Machine-learning estimates, not calculations

formula & symmetry & case & method & remark & result \\
\hline
molybdenite (molybdenum disulphide) & No. 194 & Al replacing Mo next to Li in an interstitial position & ML-predicted HSE06 & shallow levels aren't counted & acceptor ionization energy (0/1−) 0.13 eV \\
2H-tungsten disulphide & - & Cu replacing W next to Ti replacing W & ML-HSE06 & shallow levels aren't counted & (2−/3−) charge transition level above the VBM 1.26 eV \\
m-hafnia & - & C in an interstitial position next to Na in an interstitial position & ML-predicted HSE06 & shallow levels aren't counted & (1−/2−) charge transition level above the VBM 4.99 eV \\
AlN (aluminum nitride) & - & Ga replacing Al next to O in an interstitial position & surrogate HSE06 & shallow levels aren't counted & (1+/0) charge transition level above the VBM 0.5 eV \\
diamond cubic Si & Fd-3m & interstitial Fe next to interstitial Si & ML-estimated HSE06 & shallow levels aren't counted & (2+/1+) charge transition level above the VBM 0.15 eV \\
beta-gallium(III) oxide & No. 12 & N replacing O next to Na replacing Ga & estimated HSE06 & shallow levels aren't counted & (2−/3−) charge transition level above the VBM 3.62 eV \\
4H-silicon carbide & No. 186 & O replacing C next to Zn replacing C & ML-predicted HSE06 & shallow levels aren't counted & (0/2−) charge transition level above the VBM 2.87 eV \\
HfSiO$_4$ (hafnium orthosilicate) & No. 141 & Fe replacing Hf next to K in an interstitial position & ML-HSE06 & shallow levels aren't counted & acceptor ionization energy (0/1−) 3.69 eV \\
tetragonal STO & - & As replacing Sr next to a Ti-on-Sr antisite & ML-HSE06 & shallow levels aren't counted & (1−/3−) charge transition level above the VBM 3.38 eV \\
beta-Si3N4 & P63/m & Zr on Si's site next to interstitial Li & estimated HSE06 & shallow levels aren't counted & (1+/0) charge transition level above the VBM 3.63 eV \\
InP (indium(III) phosphide) & - & Nb replacing In next to Sr replacing In & ML-HSE06 & shallow levels aren't counted & acceptor ionization energy (0/1−) 1.31 eV \\
alpha-quartz SiO2 & P3221 & interstitial Be next to interstitial Na & ML-estimated HSE06 & shallow levels aren't counted & (1+/1−) charge transition level above the VBM 6.78 eV \\